Machine-learning estimates, not calculations

ML-predicted r²SCAN+rVV10 predicts that Fm-3m LaMg3(111) on P-3m1 CaZn2As2(0001) (remark: this method failed a lab check: work of separation) has a work of separation of 1.73 J m⁻².
ML-predicted r²SCAN+rVV10 gives a fcc Ag (111)/tetragonal Sr₄As₂O (101) stack (remark: this method failed a lab check: work of separation) a work of separation of 1.05 J m⁻².
ML-predicted r²SCAN+rVV10 predicts that a monoclinic Pd₅B₂ (100)/tetragonal Mo₅Si₃ (101) stack has a work of separation of 4.03 J m⁻².
ML-predicted r²SCAN+rVV10 predicts that a Bi (0001) coating on O-ended PdCoO₂ (0001) (remark: this method has passed no lab check, and failed one on pairs that react) has a work of separation of 1.52 J m⁻².
ML-predicted r²SCAN+rVV10 predicts that a Ni (111) coating on SnO (001) (remark: this method failed a lab check: a work of adhesion's change between two substrates) has a work of separation of 1.97 J m⁻².
ML-predicted r²SCAN+rVV10 gives an orthorhombic MgTi₂O₅ (001)/tetragonal ZrO₂ (100) stack a work of separation of 1.9 J m⁻².
ML-predicted r²SCAN+rVV10 predicts that a C15 YPt₂ (110)/cubic ScAuSn (110) stack (remark: this method failed a lab check: work of separation) has a work of separation of 2.47 J m⁻².
ML-predicted r²SCAN+rVV10 predicts that a Pd (001) coating on W₂C (101) (remark: this method has passed no lab check, and failed one on pairs that react) has a work of separation of 4.35 J m⁻².
ML-predicted r²SCAN+rVV10 predicts that a tetragonal YPO₄ (100)/tetragonal LuVO₄ (100) stack has a work of separation of 1.88 J m⁻².
ML-predicted r²SCAN+rVV10 predicts that a trigonal TiTe₂ (0001)/tetragonal WSi₂ (001) stack has a work of separation of 0.86 J m⁻².
ML-predicted r²SCAN+rVV10 gives Fd-3m YRh2(111) on Pnma YAlO3(110) (remark: this method failed a lab check: work of separation) a work of separation of 2.47 J m⁻².
ML-predicted r²SCAN+rVV10 predicts that P63/mmc V2AlC(0001) on P63/mmc Zr(0001) has a work of separation of 4.45 J m⁻².
ML-predicted r²SCAN+rVV10 gives a fcc Ac (100)/tetragonal PbTiO₃ (100) stack (remark: this method failed a lab check: work of separation) a work of separation of 2.77 J m⁻².
ML-predicted r²SCAN+rVV10 gives a cubic CoGa (111)/C49 ZrSi₂ (001) stack a work of separation of 4.14 J m⁻².
ML-predicted r²SCAN+rVV10 predicts that a tetragonal V₈N (110)/cubic KZnF₃ (110) stack (remark: this method failed a lab check: work of separation) has a work of separation of 1.84 J m⁻².
ML-predicted r²SCAN+rVV10 predicts that I-42m Ag2ZnSnS4(001) on Pm-3m SrTiO3(100) has a work of separation of 0.84 J m⁻².
ML-predicted r²SCAN+rVV10 gives Pm-3m NbO(100) on Im-3m Cr(110) a work of separation of 3.55 J m⁻².
ML-predicted r²SCAN+rVV10 gives a β-W (110)/tetragonal NbTe₄ (100) stack a work of separation of 2.32 J m⁻².
ML-predicted r²SCAN+rVV10 predicts that a tetragonal W₂B (101)/cubic Li₃Sb (100) stack (remark: this method failed a lab check: work of separation) has a work of separation of 2.41 J m⁻².
ML-predicted r²SCAN+rVV10 predicts that a cubic TiC (100)/orthorhombic BaZnOS (010) stack (remark: this method failed a lab check: work of separation) has a work of separation of 0.43 J m⁻².
ML-predicted r²SCAN+rVV10 gives an orthorhombic RuB₂ (001)/wurtz-stannite Cu₂ZnSiS₄ (010) stack (remark: this method failed a lab check: work of separation) a work of separation of 1.75 J m⁻².
ML-predicted r²SCAN+rVV10 predicts that a tetragonal Ta₂B (001)/cubic LuMg (100) stack has a work of separation of 3.4 J m⁻².
ML-predicted r²SCAN+rVV10 predicts that an α-Ti₂Se (100)/tetragonal Nb₅Se₄ (110) stack has a work of separation of 2.26 J m⁻².
ML-predicted r²SCAN+rVV10 predicts that a cubic BaS (100)/cubic LuNiSb (110) stack has a work of separation of 0.82 J m⁻².